crystal & symmetry & case & functional & remark & result \\
\hline
amorphous Si34Al33B22La11 oxide & - & - & ML-r2SCAN+rVV10 & a learned potential made the glass & E 71 GPa \\
NaCl(110) on top of ZnAl₂O₄(110), coincidence cell 2 & - & - & ML-r2SCAN+rVV10 & this method failed a lab check & work of separation per unit area 0.88 J/m2 \\
6H-SiC(000-1)/ZrCr₂ interface & - & - & ML-r2SCAN with HSE06 band edges & this method failed a lab check & n-type Schottky barrier 1.46 eV \\
Mn & P4₁32, no. 213 & dilute S impurity & ML-r2SCAN & - & ΔH_sol (elemental solute reference) -0.50 eV \\
Mg₂BeO₃ & Cmc2₁, no. 36 & - & ML-r2SCAN+rVV10 & - & effective mass of electrons 0.44 mₑ \\
Ag₂Rh₃Se₆ & Cmmm, no. 65 & - & ML-r2SCAN & - & bulk elastic modulus 83 GPa \\
ordered NiGa₀.₂Al₀.₈ & P4/mmm, no. 123 & - & ML-r2SCAN & - & electron-phonon resistivity at 300 K 7.9 μΩ cm \\
Tl₂Cd₃Cu₂H₈I₆ & I-4m2, no. 119 & - & ML-r2SCAN+rVV10 & - & bulk elastic modulus 18.4 GPa \\
a-Al-Sr-Zr-O (cation ratio Al:Sr:Zr = 49:27:24) & - & - & ML-r2SCAN+rVV10 & a learned potential made the glass & E 97 GPa \\
Y2VO5 & C2/c & (001) surface, from the bulk band edges & ML-r2SCAN+U & - & VBM depth below vacuum 3.61 eV \\
AlN(0001)/PtGe interface & - & - & ML-r2SCAN & - & interfacial energy σ 1.83 J/m2 \\
BL HfS₂ & - & - & ML-r2SCAN+rVV10 & this method failed a lab check & separation energy per unit area 0.273 J/m2 \\
Cu₂Ge₃ & P-3m1, no. 164 & - & ML-r2SCAN & without LO-TO splitting & ω_max(Γ) 222 cm^-1 \\
Y & Fm-3m & dilute Sb solute & ML-r2SCAN & - & ΔH_sol (elemental solute reference) -2.31 eV \\
SrO-terminated SrTiO₃(001)/Al(001) interface & - & - & ML-r2SCAN+rVV10 with HSE06 band edges & - & n-type Schottky barrier 0.09 eV \\
V₈Mn₂Co & C2/m, no. 12 & Mn vacancy (Vac_Mn) diffusion, path: the easiest & ML-r2SCAN on a learned potential's paths & - & migration barrier 1.59 eV \\